1. interface of SrZrO3 with SrSn0.5Hf0.5O3 on PrScO3(001): an ML model of a dielectric-dependent hybrid+SOC (remark: this method failed a lab check) valence band offset of SrZrO3 with respect to SrHf0.5Sn0.5O3 0.2 eV
2. Ti4AlSnC2 (space group P-6m2): ML-HSE06 estimated bandgap energy 0.0 eV
3. V6Ba3Si4O26 (space group P-62m): ML-r2SCAN optical permittivity ε_opt 3.6
4. Cd2HgSe3 (space group Cc), N_Se: an ML model of the study of a defect (r²SCAN+rVV10, against HSE06's band edges) (remark: further charges may be stable) defect formation enthalpy at mid-gap E_F under the growth conditions most favourable to the defect 3.9 eV
5. amorphous Hf-Ti-Al-Sr-O (cation ratio Hf:Ti:Al:Sr = 58:20:15:7): ML-r²SCAN+rVV10 (remark: a learned potential made the glass) formation energy relative to the pure elements -3.6 eV per atom
6. SrAlO4Sb(110) surface (space group Pccn), from the bulk band edges: ML-r2SCAN ionization potential 6.2 eV
7. NbH2/AlGaAs2(110) interface: ML-r²SCAN with HSE06 band edges (remark: this method failed a lab check) electron injection barrier 0.7 eV
8. Li4BC2S (space group P-6m2): ML-r2SCAN estimated bandgap energy 0.0 eV
9. Fe2Cu3CaAs2O12 (space group C222_1): ML-r²SCAN+U and HSE06 optical permittivity ε_opt 4.9
10. Pt17Ge9 (space group Amm2): ML-r2SCAN bulk modulus 189 GPa
11. ScAlO3(100)/CaSnF6(11-20) interface, fit 2: ML-r²SCAN+rVV10 with HSE06 band edges valence band offset of ScAlO3 with respect to CaSnF6 3.4 eV
12. Zn2Mg4ScY (space group P-4m2): ML-r2SCAN plasma energy ħω_p 4.2 eV
13. ZnBi2S4 (space group I4/m): ML-r²SCAN and r²SCAN+rVV10 static dielectric constant ε_0 38
14. InLa3N (space group Pm-3m): ML-r2SCAN electrical resistivity at 300 K 37 μΩ-cm
15. a-ZrO2–largely disordered CaPt interface: ML-r2SCAN (remark: a learned potential made the glass; this method failed a lab check) eWF 3.5 eV
16. Cr3Ru on amorphous HfSiO4: ML-r2SCAN (remark: a learned potential made the glass; this method failed a lab check) eWF 4.3 eV
17. GaInAg2S4 (space group I-4), Si_Ga: ML-HSE06 (remark: further charges may be stable) (0/+1) donor level above the valence band 1.8 eV
18. AlSi3C3N (space group P1): ML-r²SCAN+rVV10 electron effective mass m* 0.4 m₀
19. Ir(111) on top of SrF2(111): ML-r²SCAN+rVV10 with HSE06 band edges electron injection barrier 4.3 eV
20. Ca2VO5H (space group P-1): ML-r2SCAN optical permittivity ε_opt 3.3
21. amorphous Hf0.8Sn0.2O2 on InP: ML-r²SCAN with hybrid band edges (remark: a learned potential made the glass; this method failed a lab check) conduction band offset of Hf0.8Sn0.2O2 with respect to InP 1.8 eV
22. Zr12BaCa7O32 (space group Cm): ML-GW (G₀W₀@r²SCAN) estimated bandgap energy 6.1 eV
23. NbS2 contact to ML ZrSe3: ML-r²SCAN+rVV10 with HSE06 band edges (remark: this method failed a lab check) electron injection barrier 1.1 eV
24. Pt10Ni3Zn5Ta2(100) surface (space group Imm2): ML-r2SCAN DFT-r2SCAN adsorption energy of atomic hydrogen -0.7 eV